Calculated results with some random noise added

Task: estimate the approximate r2SCAN meta-GGA result for the lanthanum–vacancy pair moving on the aluminum sublattice in θ-aluminum oxide (q=-3) (remark: The r2SCAN search in the smaller supercell gave a path whose top lies 0.3 eV above this path's highest saddle in that same cell).
Answer: barrier to migration in the [0 1 0] direction 3.05 eV

Task: estimate the approximate HSE06 hybrid DFT result for a pair made of a germanium dopant on a silicon site and a nitrogen dopant on an oxygen site in α-quartz silica in P3221.
Answer: pairing energy for Ge_Si^{0} + N_O^{+} ⇌ (Ge_Si-N_O)^{+} (energy cost of separating the pair) 0.18 eV

Q: What does approximate r2SCAN meta-GGA give for copper diffusing interstitially in monoclinic zirconium dioxide (q=+1)?
A: The migration barrier within the (1 0 0) plane is 1.36 eV.

Task: estimate the approximate HSE06 hybrid DFT result for a pair made of a lanthanum dopant on a hafnium site and a scandium dopant on a hafnium site in ordered Hf0.5Zr0.5O2 in Pc (alloy in an ordered configuration).
Answer: pairing energy for E_F at midgap (energy cost of separating the pair) -0.05 eV

Q: What does approximate r2SCAN meta-GGA give for bromine diffusing interstitially in rutile titanium dioxide (q=+1)?
A: The 3D migration barrier is 1.19 eV.

Task: estimate the approximate r2SCAN meta-GGA result for iron diffusing interstitially in rutile germania (q=+3, unpaired electrons: 1) (remark: By the program's test, r2SCAN's top is a crossing of two electronic states, and not a smooth saddle; If the spin changes on the way, to 3 unpaired electrons, the barrier in r2SCAN in the smaller cell could be as low as 1.03 eV; If the spin changes on the way, to 5 unpaired electrons, the barrier in r2SCAN could be as low as 0.42 eV; In HSE06 the form with 5 unpaired electrons is 0.19 eV lower, and its own barrier is 0.32 eV).
Answer: barrier to migration in the [0 0 1] direction 1.62 eV

Q: What does approximate HSE06 hybrid DFT give for a pair made of a calcium dopant on a hafnium site and a fluorine interstitial defect in m-hafnia (remark: Ca_Hf–F_i can rearrange into a lower defect; F_i can rearrange into a lower defect)?
A: The pairing energy for E_F at midgap (energy cost of separating the pair) is -0.01 eV.

Task: estimate the approximate HSE06 hybrid DFT result for a nitrogen-vacancy complex in diamond cubic silicon.
Answer: transition level ε(+/0) measured from the VBM 0.27 eV

Task: estimate the approximate HSE06 hybrid DFT result for a pair made of a calcium vacancy defect and interstitial fluorine in α-calcium fluoride.
Answer: transition level ε(-/2-) measured from the VBM 2.43 eV

Q: What does approximate HSE06 hybrid DFT give for a pair made of a silicon dopant on an antimony site and a gallium vacancy defect in gallium antimonide-I (remark: Si_Sb–v_Ga can rearrange into a lower defect)?
A: The pairing energy for E_F at the VBM (energy cost of separating the pair) is 0.11 eV.

Q: What does approximate HSE06 hybrid DFT give for a pair made of a carbon dopant on a nitrogen site and a nitrogen vacancy defect in h-boron nitride (remark: C_N–v_N(+2) has rearranged away from the named sites)?
A: The pairing energy for C_N^{+} + Vac_N^{+} ⇌ (C_N-Vac_N)^{2+} (energy cost of separating the pair) is 0.47 eV.

Q: What does approximate HSE06 hybrid DFT give for a pair made of a silicon dopant on an indium site and a gallium vacancy defect in CuAu-I ordered In0.5Ga0.5As (alloy in an ordered configuration) (remark: Si_In–v_Ga(0) may not be converged; Si_In–v_Ga can rearrange into a lower defect)?
A: The transition level ε(0/-) measured from the VBM is 0.21 eV.

Q: What does approximate HSE06 hybrid DFT give for a pair made of a hafnium dopant on an aluminum site and a nitrogen vacancy defect in w-aluminum nitride?
A: The pairing energy for Hf_Al^{0} + Vac_N^{-} ⇌ (Hf_Al-Vac_N)^{-} (energy cost of separating the pair) is 3.27 eV.

Q: What does approximate HSE06 hybrid DFT give for Be on Ga's site next to In on Ga's site in β-Ga2O3 in C2/m?
A: The pairing energy for Be_Ga^{0} + In_Ga^{0} ⇌ (Be_Ga-In_Ga)^{0} (energy cost of separating the pair) is 0.18 eV.

Task: estimate the approximate r2SCAN meta-GGA result for manganese diffusing interstitially in 4H-silicon carbide (q=+1) (remark: The lowest form's or the saddle's largest moves, in the smaller cell and then in HSE06, add up to over 0.8 Å, so HSE06's value is less sure; At the highest saddle the closed shell isn't the lowest electronic state; If the spin changes on the way, to 2 unpaired electrons, the barrier in r2SCAN in the smaller cell could be as low as 3.01 eV; If the spin changes on the way, to 4 unpaired electrons, the barrier in r2SCAN could be as low as 2.41 eV; If the spin changes on the way, to 4 unpaired electrons, the barrier in HSE06 could be as low as 2.28 eV).
Answer: migration barrier within the (0 0 1) plane 3.26 eV

Task: estimate the approximate HSE06 hybrid DFT result for sulfur diffusing interstitially in zircon-type ZrSiO4 (q=+2).
Answer: barrier to migration in the [0 0 1] direction 1.26 eV